Values estimated by a neural network for possibly hypothetical materials (not first-principles results).

ML-r2SCAN meta-GGA run on YPt2 (Pbam) finished: bulk over shear modulus = 2.74
ML-r2SCAN meta-GGA run on tetragonal Ga4Mg45Sc2Y13 (P4/mmm, No. 123) finished: bulk over shear modulus = 1.71
ML-r2SCAN meta-GGA run on monoclinic C4GeTiZr2 (P2/m, No. 10) finished: bulk over shear modulus = 1.46
ML-r2SCAN meta-GGA run on tetragonal Co5Ge10Ir4 (P4/mbm, No. 127) finished: bulk over shear modulus = 2.31
ML-r2SCAN+U run on tetragonal CoHfO6Pt (P4_2nm, No. 102) finished: bulk over shear modulus = 2.49
ML-r2SCAN meta-GGA run on Sn23O44 (P2/m) finished: bulk over shear modulus = 2.13
ML-r2SCAN meta-GGA run on trigonal Fe6GaTi4Zn5Zr6 (P-31m, No. 162) finished: bulk over shear modulus = 2.44
ML-r2SCAN+rVV10 run on orthorhombic BiLa3Se2 (Immm, No. 71) finished: bulk over shear modulus = 1.90
ML-r2SCAN meta-GGA run on orthorhombic AlHf2Te3W (Fmmm, No. 69) finished: bulk over shear modulus = 1.59
ML-r2SCAN meta-GGA run on orthorhombic Cu3La4Ru (Pmm2, No. 25) finished: bulk over shear modulus = 4.26
ML-r2SCAN meta-GGA run on tetragonal Ga2Pt5Zn (I4/mmm, No. 139) finished: bulk over shear modulus = 3.06
ML-r2SCAN meta-GGA run on cubic Ge4Hf9OS2Si2 (F-43m, No. 216) finished: bulk over shear modulus = 1.79
ML-r2SCAN meta-GGA run on cubic CuMgPtSc (F-43m, No. 216) finished: bulk over shear modulus = 2.83
ML-r2SCAN meta-GGA run on tetragonal Fe13GaSn2 (P4/mmm, No. 123) finished: bulk over shear modulus = 3.14
ML-r2SCAN meta-GGA run on La3Ga4Br (I4/mcm) finished: bulk over shear modulus = 1.45
ML-r2SCAN meta-GGA run on BaEr2SrS5 (I4/mcm) finished: bulk over shear modulus = 1.80
ML-r2SCAN meta-GGA run on triclinic F3GeTl (P-1, No. 2) finished: bulk over shear modulus = 2.08
ML-r2SCAN meta-GGA run on tetragonal Ge2Sc5Sn (I4/mcm, No. 140) finished: bulk over shear modulus = 1.59
ML-r2SCAN meta-GGA run on monoclinic GaIn4Mg (C2/m, No. 12) finished: bulk over shear modulus = 6.13
ML-r2SCAN meta-GGA run on Ba2Ir3PtGe4 (Pm) finished: bulk over shear modulus = 2.90
ML-r2SCAN meta-GGA run on orthorhombic GaNi4Te8 (Pmmm, No. 47) finished: bulk over shear modulus = 2.14
ML-r2SCAN meta-GGA run on rhombohedral As3Ga12Mg8V (R3m, No. 160) finished: bulk over shear modulus = 1.99
ML-r2SCAN+U run on orthorhombic AsMnNaO4 (Pnma, No. 62) finished: bulk over shear modulus = 2.16
ML-r2SCAN meta-GGA run on hexagonal NiSrV9 (P6_3/mmc, No. 194) finished: bulk over shear modulus = 2.40
ML-r2SCAN+rVV10 run on monoclinic As3Ca6P (P2_1/c, No. 14) finished: bulk over shear modulus = 2.52
ML-r2SCAN meta-GGA run on YbAu4Sb12 (Im-3) finished: bulk over shear modulus = 2.75
ML-r2SCAN meta-GGA run on Mg2AgGa (P63/mmc) finished: bulk over shear modulus = 1.79
ML-r2SCAN meta-GGA run on orthorhombic Ga4PtRhSc2 (Amm2, No. 38) finished: bulk over shear modulus = 2.67
ML-r2SCAN meta-GGA run on tetragonal Au18CoFe2Mn3 (I4/mmm, No. 139) finished: bulk over shear modulus = 5.22
ML-r2SCAN+rVV10 run on rhombohedral AlBa2ScTe5 (R-3c, No. 167) finished: bulk over shear modulus = 1.90
ML-r2SCAN+rVV10 run on Y3ZnSe (C2/m) finished: bulk over shear modulus = 1.82
ML-r2SCAN meta-GGA run on Ag5CuF8 (R3m) finished: bulk over shear modulus = 5.70